Formula; Symmetry; Method; Remark; Result
tetragonal ordered SrS0.75Te0.25; I4/mmm, No. 139; ML-DFT-PBEsol; -; B0 46 GPa
film of Sr2TiO4 (001) on RbNdS2 (0001), coincidence cell 2; -; ML-r2SCAN+rVV10 with HSE06 band edges; 4f levels left out; VBM of Sr2TiO4 relative to RbNdS2 -2.1 eV
Sr3(PSe4)(PO4); P-1; ML-DD-r2SCANH with spin-orbit coupling; -; estimated bandgap 3.3 eV
Hf3Al electrode on a-SiO2; -; ML-DFT-r2SCAN; a learned potential made the glass; W_sep (unrelaxed) 2.6 J/m2
(110)-oriented tetragonal Bi2VO6 surface; P42/mnm, No. 136; ML-DFT-PBEsol; -; specific surface energy 0.3 J/m2
orthorhombic Sc2TiO5; Cmcm, No. 63; ML-r2SCAN+U; -; ΔHf -3.7 eV per atom
1L InSe supported on Os (0001); -; ML-r2SCAN+rVV10 with HSE06 band edges; this method failed a lab check; Schottky barrier height for electrons 0.7 eV
film of ZrSe3 (001) on Ge (111); -; ML-r2SCAN+rVV10 with HSE06 band edges; -; VBM of ZrSe3 relative to Ge -0.5 eV